Properties predicted by machine learning for possibly hypothetical materials (not first-principles results)

Calculations on H and C on each other's sites in C24H26N4 [P-1] (charge: 0) with ML-DFT (r2SCAN) yield a total energy change on exchanging the positions of two nearby atoms of 0.74 eV.